Formula	Theory	Remark	Estimated Tauc gap energy E_T [eV]
amorphous Ge17As8Se69S6	ML-r2SCAN with HSE06's shift	a learned potential made the glass; this method failed a lab check	1.77